Rough figures, taken from calculations and perturbed at random

formula & space group & system & theory & remark & result \\
\hline
4H-SiC & - & N on the C site next to a Si_C substitution & approximate HSE06 & at or just beyond a band edge in HSE06 & thermodynamic +2/+1 level above the valence band 0.15 eV \\
HfO2 & Pca21 & N on O's site next to Ti on Hf's site & approximate HSE06 & - & transition level above valence band (+1/-1) 1.88 eV \\
HfZrO4 & Pc & nearest-neighbour pair of Al at a site normally held by Zr and the F_O substitutional defect, an ordered alloy & approximate HSE06 & - & +1/0 thermodynamic level (from VBM) 0.59 eV \\
wurtzite GaN & P63mc & nearest-neighbor pair of a N_i interstitial and a Sn atom occupying a Ga site & approximate HSE06 & - & thermodynamic charge transition level (+2/+1) from the valence band 1.13 eV \\
θ-Al2O3 & - & Ga replacing an Al atom paired with a V_Al vacancy & approximate HSE06 & - & thermodynamic +1/0 level above the valence band -0.02 eV \\
β-Ga2O3 & - & nearest-neighbor pair of S substituting for O and Fe at a Ga site & approximate HSE06 & Fe_Ga–S_O(+6) may not be converged; Fe_Ga–S_O(+5) may not be converged; the host may rearrange around Fe_Ga–S_O(+5); the host may rearrange around Fe_Ga–S_O(+6) & ε(+6/+5) − E_V 0.36 eV \\
diamond cubic Si & - & single Al atom replacing Si immediately neighbouring the Si vacancy & approximate HSE06 & - & position of the +1/0 level above the VBM 0.12 eV \\
hexagonal La2O3 & - & substitutional N on the O sublattice next to a vacancy on the O site & approximate HSE06 & a level of N_O–v_O may be missing & transition level above valence band (-1/-2) 5.76 eV \\
α-quartz SiO2 & - & N_O-S_O complex & approximate HSE06 & the host may rearrange around N_O–S_O(+2) & +2/+1 ionization level above the VBM 1.12 eV \\